Properties predicted by machine learning for known or invented materials

With ML-r2SCAN+rVV10 with HSE06 band edges, we obtain for a film of tetragonal GdVO4 (110) on trigonal La2O2S (01-11) (remark: 4f levels left out) a VBM of GdVO4 relative to La2O2S of -2.31 eV.

With ML-DFT-HSE06, we obtain for triclinic Rb3CaSm2Ho3NiO12 [P-1] (remark: 4f levels left out) an estimated VBM–CBM gap of 2.79 eV.

With ML-r2SCAN+rVV10, we obtain for orthorhombic PtAlB [Cmcm] an estimated VBM–CBM gap of 0.00 eV.

With ML-DFT-r2SCAN, we obtain for amorphous Si-Al-B-O-N (cation ratio Si:Al:B = 64:30:6, N/(N+O) = 0.62) (remark: a learned potential made the glass) a static relative permittivity ε_r of 7.9.

With ML-HSE06+SOC, we obtain for the Ge/GaAs0.125P0.5Sb0.375 heterojunction on InP(001) (remark: this method failed a lab check) a CBM of GaAs0.125P0.5Sb0.375 relative to Ge of 0.45 eV.

With ML-DFT-r2SCAN, we obtain for a LuSn/a-HfO2 stack (remark: a learned potential made the glass) an unrelaxed W_ad of 2.70 J m-2.

Calculations on the rock salt-type MgO (001)–Cu (111) interface with ML-r2SCAN+rVV10 with HSE06 band edges yield a Schottky barrier Φ_n of 3.74 eV.

With ML-r2SCAN with HSE06 band edges, we obtain for F replacing Se (F_Se) in orthorhombic Mg5Se4O [Immm] (defect formation energy minimized over growth conditions) (remark: further charges may be stable) a formation energy ΔE_f with the Fermi level at the center of the bandgap of 0.18 eV.